Rough figures, taken from calculations and perturbed at random.

The approximate r2SCAN prediction for the binding energy (positive if they attract) (Zn_Cu(+1) + H_i(0) → Zn_Cu–H_i(+1)) of Cu-site Zn neighboring a H interstitial in cuprite (cuprous oxide) is 0.28 eV.
We consider Mg-site B neighboring Mg-site Li in rock-salt magnesium oxide, for which the approximate r2SCAN binding energy (positive if they attract) (B_Mg(+1) + Li_Mg(-1) → B_Mg–Li_Mg(0)) is 1.29 eV.
[approximate HSE06] The binding energy (positive if they attract) (P_In(0) + Sn_In(+1) → P_In–Sn_In(+1)) for antisite P on the In sublattice neighboring In-site Sn in zinc-blende indium phosphide is about 0.17 eV.
For a system consisting of P-site Se neighboring the P vacancy in zinc-blende indium phosphide (remark: the host may rearrange around Se_P–v_P(0)), the approximate HSE06 binding energy (positive if they attract) (Fermi level at the conduction band's bottom) is about 0.19 eV.
With exchange and correlation described by approximate r2SCAN, the binding energy (positive if they attract) (Na_Ca(-1) + Na_Ca(-1) → Na_Ca–Na_Ca(-2)) for Ca-site Na neighboring Ca-site Na in cubic calcium fluoride (Fm-3m, no. 225) is about -0.5 eV.
The binding energy (positive if they attract) (Ga_In(0) + Mo_In(+1) → Ga_In–Mo_In(+1)) obtained with approximate HSE06 for In-site Ga neighboring In-site Mo in bixbyite indium oxide is 0.06 eV.
For the binding energy (positive if they attract) (Fermi level at mid-gap) for F on O's site next to F on O's site in InGaZnO4 (P2/m, an ordered alloy), the approximate HSE06 value is about -0.31 eV.
Note on O-site F neighboring Al-site Mg in rhombohedral lanthanum aluminate (R-3c, no. 167): binding energy (positive if they attract) (F_O(+1) + Mg_Al(0) → F_O–Mg_Al(+1)) with approximate HSE06 is 0.39 eV.
In approximate HSE06, the binding energy (positive if they attract) (Fermi level at the valence band's top) associated with Ga on Sn's site next to Na on Sn's site in alpha-SnO (P4/nmm) is about 0.13 eV.
System: Ge-site Hf neighboring the Ge vacancy in alpha-quartz germanium dioxide (P3121, no. 152) (remark: v_Ge can rearrange into a lower defect); functional: approximate r2SCAN; binding energy (positive if they attract) (Hf_Ge(0) + v_Ge(-1) → Hf_Ge–v_Ge(-1)): 2.50 eV.
With exchange and correlation described by approximate HSE06, the binding energy (positive if they attract) (Fermi level at the host's own trapped hole's level) for Sc-site Zr neighboring the O vacancy in cubic scandium oxide (Ia-3, no. 206) is about -0.48 eV.
[approximate r2SCAN] The binding energy (positive if they attract) (Al_Hf(-1) + C_O(+1) → Al_Hf–C_O(0)) for Hf-site Al neighboring O-site C in monoclinic HZO (Pc, no. 7, an ordered alloy) is about 1.26 eV.
If approximate HSE06 is used for Ga on Ge's site next to Ga on Ge's site in diamond-cubic Ge (Fd-3m) (remark: Ga_Ge–Ga_Ge(0) may not be converged), the resulting binding energy (positive if they attract) (Fermi level at the valence band's top) is -0.1 eV.
This section concerns Al on Si's site next to Ti on Hf's site in HfSiO4 (I41/amd), whose binding energy (positive if they attract) (Fermi level at the valence band's top) in approximate HSE06 is 0.34 eV.
In approximate HSE06, the binding energy (positive if they attract) (La_Zr(-1) + Y_Zr(-1) → La_Zr–Y_Zr(-2)) associated with Zr-site La neighboring Zr-site Y in monoclinic HZO (Pc, no. 7, an ordered alloy) is -0.24 eV.
